Approximate values from a learned model for real and hypothetical materials (not first-principles results)

Lu on 3C-SiC(001) was studied in ML-r2SCAN with HSE06 band edges (remark: this method failed a lab check), where its Schottky barrier height for electrons equals 0.36 eV.
The (0001) surface of Co2Rh (P-3m1) was studied in ML-r2SCAN+rVV10, where its E<sub>surf</sub> equals 2.34 J m⁻².
Within ML-DFT (r2SCAN), the (1-10) surface of BaZrO3 (P-1) is found to have an E<sub>surf</sub> of 0.72 J m⁻².
Within ML-r2SCAN with HSE06 band edges, antisite Pt on the Sn sublattice in Sn<sub>2</sub>Pt<sub>3</sub>Se<sub>8</sub> (Pbam) (remark: further charges may be stable) is found to have a (+1/0) CTL above the VBM of 0.22 eV.
C<sub>7</sub>H<sub>4</sub>OI<sub>2</sub> (P3) was studied in ML-hybrid DFT (HSE06), where its predicted electronic band gap equals 3.41 eV.
amorphous Sb<sub>30</sub>Ge<sub>43</sub>Se<sub>27</sub> was studied in ML-r2SCAN with HSE06's shift (remark: a learned potential made the glass; this method failed a lab check), where its predicted optical band gap (Tauc) equals 0.34 eV.
La-terminated X1 oxyorthosilicate-structured La<sub>2</sub>SiO<sub>5</sub>(010) covered by Bi(0001) was studied in ML-r2SCAN+rVV10 (remark: this method failed a lab check), where its work of interfacial separation per unit area equals 0.37 J m⁻².
Within ML-DFT (r2SCAN), CaCl<sub>2</sub>·H<sub>2</sub>O (Pnma) is found to have a hole mass of 2.35 m₀.
Within ML-r2SCAN+rVV10, a (010)-oriented Mg<sub>4</sub>TeS<sub>3</sub> surface (Pmn2<sub>1</sub>) is found to have an E<sub>surf</sub> of 0.59 J m⁻².
a (021)-oriented Ti<sub>3</sub>N surface (C222<sub>1</sub>) was studied in ML-DFT (r2SCAN), where its E<sub>surf</sub> equals 2.44 J m⁻².
Within ML-DFT (r2SCAN), Ba10Ge7O3 (P-6m2) is found to have a bulk modulus B<sub>0</sub> of 39.5 GPa.
Within ML-DFT (r2SCAN), Ti<sub>12</sub>Tl<sub>5</sub>Se<sub>8</sub> (P-6m2) is found to have a predicted electronic band gap of 0.00 eV.